CaH$_7$Ta [P2$_1$] was studied in ML-HSE06, where its predicted band gap equals 1.53 eV.
Co$_2$MoS$_2$Se$_4$ [Im-3] was studied in ML-HSE06, where its predicted band gap equals 0.03 eV.
Within ML-HSE06, Pd3VTe8 [P-6m2] is found to have a predicted band gap of 0.00 eV.
NbLaO4 [I41/amd] was studied in ML-GW (G0W0@r2SCAN), where its predicted band gap equals 6.48 eV.
Within ML-PBE0, Ba2GaNbO6 [Fm-3m] is found to have a predicted band gap of 5.72 eV.
KNb$_4$O$_{11}$Rb [Cc] was studied in ML-HSE06, where its predicted band gap equals 4.04 eV.
Mg$_2$S$_4$TeZn$_3$ [P1] was studied in ML-HSE06, where its predicted band gap equals 3.12 eV.
Bi$_9$Li$_8$Te$_{18}$ [Fdd2] was studied in ML-HSE06, where its predicted band gap equals 0.00 eV.